Rough figures, taken from calculations and perturbed at random.

According to approximate HSE06 + SOC, the E_seg relative to the bulk for the Sb-for-Si substitution in layer 2 of a-Ti0.50Si0.50/Si interface sample 23 (site 3, NN: 2 Ti + 3 Si) equals about -0.57 eV.
What does approximate HSE06 + SOC give for the E_seg relative to the bulk of Al for Si in plane 2 (site 1, with 4 Si as neighbours) at a contact of amorphous Ti0.50Si0.50 on Si, sample 14? about -1.08 eV.
Within the approximate HSE06 + SOC approximation, the E_seg relative to the bulk for the Ga-for-Ge substitution in layer 1 of a-Ti0.50Ge0.50/Ge interface sample 1 (site 1, NN: 1 Ti + 4 Ge) takes the value -0.3 eV.
The short answer is that the approximate HSE06 (VASP, unrelaxed) E_seg relative to the bulk for Ga for Ge in the film (site 13, with 8 Ti and 1 Si as neighbours) at a contact of amorphous Ti0.50(Si,Ge)0.50 on Si0.5Ge0.5, sample 3 is about -0.08 eV.
The approximate r2SCAN (Ansatz, unrelaxed) value of the E_seg relative to the bulk for the B-for-Si substitution in layer 1 of a-Co0.50Si0.50/Si interface sample 1 (site 2, NN: 3 Co + 4 Si) is about -0.28 eV.
For reference, the approximate r2SCAN (VASP, unrelaxed, k points: 4, spin orbit: False) E_seg relative to the bulk for the Sn-for-Si substitution at plane 3, site 3 (4-fold coordinated by Si) in a-Mo0.33Si0.67-on-Si contact sample 2 is about -0.11 eV.
With the approximate r2SCAN (VASP, relaxed) functional, the E_seg relative to the bulk for P in a void on the film side of the a-Ti0.50(Si,Ge)0.50/Si0.5Ge0.5 interface (sample 14, site 1, coordinated by 1 Ti, 2 Ge and 4 Si) works out to about 1.10 eV.
Approximate r2SCAN (VASP, relaxed) predicts the E_seg relative to the bulk for B for Si in plane 5 (site 1, with 4 Si as neighbours) at a contact of amorphous Ti0.50Si0.50 on Si, sample 26 to be -0.6 eV.
Next is the Sb-for-Si substitution at plane 2, site 2 (4-fold coordinated by Si) in a-Ti0.50Si0.50-on-Si contact sample 10, where approximate r2SCAN (VASP, relaxed, force limit: 0.01, spin orbit: False) puts the E_seg relative to the bulk at about -0.73 eV.
Using approximate r2SCAN (VASP, unrelaxed), we find that the E_seg relative to the bulk for wide model 3 of the a-Ti0.50Si0.50/Si interface with Al_Si in plane 5 (site 3, 4 Si in the first shell) is about -0.70 eV.
The entry for Sb for Ge in plane 5 (site 1, with 4 Ge as neighbours) at a contact of amorphous Ti0.50Ge0.50 on Ge, sample 1 records the approximate HSE06 + SOC E_seg relative to the bulk as -0.43 eV.
The E_seg relative to the bulk that approximate r2SCAN (Ansatz, on VASP's structure) assigns to the In-for-Si substitution at plane 3, site 1 (4-fold coordinated by Si) in a-Ti0.33Si0.67-on-Si contact sample 2 is -0.4 eV.
For In for Si in plane 3 (site 2, with 4 Si as neighbours) at a contact of amorphous Ti0.50Si0.50 on Si, sample 26, the approximate r2SCAN (VASP, relaxed) E_seg relative to the bulk is -1.46 eV.
If you need the E_seg relative to the bulk for the Sb-for-Si substitution in layer 1 of a-Ti0.62Si0.38/Si interface sample 2 (site 3, NN: 4 Ti + 3 Si), approximate r2SCAN (VASP, relaxed) gives about -0.89 eV.
As for the arsenic impurity in a cavity of the amorphous Ti0.50Ge0.50 overlayer at its contact with the germanium substrate (site 1, neighbouring 3 Ti and 5 Ge, sample 1), the E_seg relative to the bulk with approximate r2SCAN (VASP, unrelaxed, k points: 4) comes out at about 0.28 eV.
The approximate HSE06 + SOC functional places the E_seg relative to the bulk for the Ga-on-Si substitution with 1 Ti, 2 Ge and 2 Si neighbours at the a-Ti0.50(Si,Ge)0.50-on-Si0.5Ge0.5 contact (layer 2, site 2, sample 2) at -0.98 eV.
Approximate r2SCAN (Ansatz, unrelaxed, k points: 4) | Al for Si in the film (site 7, with 5 Ti, 2 Ge and 1 Si as neighbours) at a contact of amorphous Ti0.50(Si,Ge)0.50 on Si0.5Ge0.5, sample 3 | E_seg relative to the bulk | about -0.25 eV
